# Values estimated by a neural network for possibly hypothetical materials (not simulated directly)

With ML-r²SCAN with HSE06 band edges, we obtain for VSi2 on ZnO(000-1) (remark: this method failed a lab check) a Φ$_{Bn}$ of -0.07 eV.